Estimates for ideal, clean interfaces

Crystal & Theory & Remark & Work of separation [J/m²] \\
\hline
trigonal NiTe2(0001)/pyrite-type CuS2(110) & surrogate r2SCAN+rVV10 & - & 0.42 \\
tetragonal CuInSe2(110)/β-ThCl4(101) & surrogate r2SCAN+rVV10 & - & 0.35 \\
L10 NbIr(101)/hexagonal HfB2(0001) & surrogate r2SCAN+rVV10 & - & 5.42 \\
cubic NbC(100)/orthorhombic Ru4Si3(001) & surrogate r2SCAN+rVV10 & - & 2.86 \\
hexagonal Pd2Ge(10-10)/cubic LaNi2(110) & surrogate r2SCAN+rVV10 & - & 3.14 \\
tetragonal CoGa3(100)/hexagonal BaAgP(10-10) & surrogate r2SCAN+rVV10 & this method failed a lab check: work of separation & 1.39 \\
cubic LaB6(111)/tetragonal Ti3Ge(101) & surrogate r2SCAN+rVV10 & - & 2.87 \\
A15 Nb3Au(110)/MAX-phase Ti2AlN(0001) & surrogate r2SCAN+rVV10 & - & 4.46 \\
cubic LaRh2(110)/orthorhombic NiGe(101) & surrogate r2SCAN+rVV10 & - & 3.48 \\
Ibam V6Si5(011) on Fd-3m NdPt2(110) & surrogate r2SCAN+rVV10 & - & 3.39 \\
cubic Ge(100)/cubic CdS(110) & surrogate r2SCAN+rVV10 & - & 1.01 \\
orthorhombic InS(010)/orthorhombic HfGeTe4(010) & surrogate r2SCAN+rVV10 & - & 0.29 \\
P4/mmm MnGa(001) on R-3 Pd20Te7(01-12) & surrogate r2SCAN+rVV10 & - & 3.38 \\
cubic K2PdCl6(100)/cubic RuSi(100) & surrogate r2SCAN+rVV10 & - & 1 \\
tetragonal WSi2(101)/tetragonal ZnF2(100) & surrogate r2SCAN+rVV10 & this method failed a lab check: work of separation & 1.11 \\
anti-bixbyite Mg3P2(110)/cubic BeS(110) & surrogate r2SCAN+rVV10 & - & 0.61 \\